Fm-3m VN(100) on R-3c AlF3(10-14); ML-r2SCAN+rVV10 with HSE06 band edges (remark: this method failed a lab check); electron barrier 2.94 eV
Pnma Ni2Si(100) on F-43m BeTe(110); ML-r2SCAN+rVV10 with HSE06 band edges (remark: this method failed a lab check); electron barrier 1.55 eV
Fm-3m PtSn2(111) on P-3m1 BaMg2As2(0001); ML-r2SCAN+rVV10 with HSE06 band edges (remark: this method failed a lab check); electron barrier 0.75 eV
MnPt(001) deposited on CaTe(100); ML-r2SCAN+rVV10 with HSE06 band edges (remark: this method failed a lab check); electron barrier 0.74 eV
TaB₂(101̄2) deposited on CaO(100), coincidence cell 2; ML-r2SCAN+rVV10 with HSE06 band edges (remark: this method failed a lab check); electron barrier 1.41 eV
hexagonal C(0001) deposited on AuF₃(100) [Fm3̄m]; ML-r2SCAN+rVV10 with HSE06 band edges (remark: this method failed a lab check); electron barrier 0.48 eV
TaN(112̄0) [P6̄2m] deposited on Y₃TaO₇(110); ML-r2SCAN+rVV10 with HSE06 band edges (remark: this method failed a lab check); electron barrier 1.93 eV
WSi₂(001) deposited on Cu₃NbSe₄(110); ML-r2SCAN+rVV10 with HSE06 band edges (remark: this method failed a lab check); electron barrier 0.94 eV
Fm-3m TbAs(100) on P63/m Si3N4(10-10); ML-r2SCAN+rVV10 with HSE06 band edges (remark: this method failed a lab check; 4f levels left out); electron barrier 3.76 eV
Ta(110) deposited on Sr₃SiO(010), coincidence cell 2; ML-r2SCAN+rVV10 with HSE06 band edges (remark: this method failed a lab check); electron barrier 0.65 eV
WC(101̄0) deposited on SiO₂(001) [P4₁2₁2]; ML-r2SCAN+rVV10 with HSE06 band edges (remark: this method failed a lab check); electron barrier 3.60 eV
Bi(0001) deposited on HgCdO₂(100); ML-r2SCAN+rVV10 with HSE06 band edges (remark: this method failed a lab check); electron barrier 0.03 eV
Ta₂N(101̄0) deposited on RuGe(100); ML-r2SCAN+rVV10 with HSE06 band edges (remark: this method failed a lab check); electron barrier 0.33 eV
LiGa(110) deposited on cubic C(100), coincidence cell 4; ML-r2SCAN+rVV10 with HSE06 band edges (remark: this method failed a lab check); electron barrier 4.38 eV
Au(100) deposited on cubic GeTe(100), coincidence cell 3; ML-r2SCAN+rVV10 with HSE06 band edges (remark: this method failed a lab check); electron barrier 0.39 eV
Fm-3m Au(111) on Cmcm Sr2Ta2O7(010); ML-r2SCAN+rVV10 with HSE06 band edges (remark: this method failed a lab check); electron barrier 1.38 eV
Au(111) deposited on AlN(112̄0); ML-r2SCAN+rVV10 with HSE06 band edges (remark: this method failed a lab check); electron barrier 3.14 eV
Pm-3m Ba3SnO(110) on I-42d AgGaTe2(110); ML-r2SCAN+rVV10 with HSE06 band edges (remark: this method failed a lab check); electron barrier 0.33 eV
P21/c MoO2(010) on R3c BiFeO3(11-20); ML-r2SCAN+rVV10 with HSE06 band edges (remark: this method failed a lab check); electron barrier 1.09 eV
LaZn(110) deposited on MgO₂H₂(0001); ML-r2SCAN+rVV10 with HSE06 band edges (remark: this method failed a lab check); electron barrier 1.39 eV
P63/mmc CuS(0001) on F-43m ZnS(110); ML-r2SCAN+rVV10 with HSE06 band edges (remark: this method failed a lab check); electron barrier 1.31 eV
Mg(101̄0) deposited on Zn₂V₂O₇(021); ML-r2SCAN+rVV10 with HSE06 band edges (remark: this method failed a lab check); electron barrier 0.20 eV
LaGa₂(0001) deposited on rhombohedral CuAlO₂(011̄2); ML-r2SCAN+rVV10 with HSE06 band edges (remark: this method failed a lab check); electron barrier 1.00 eV
Pm-3m ScPt3(100) on F-43m SiGe(110); ML-r2SCAN+rVV10 with HSE06 band edges (remark: this method failed a lab check); electron barrier 0.84 eV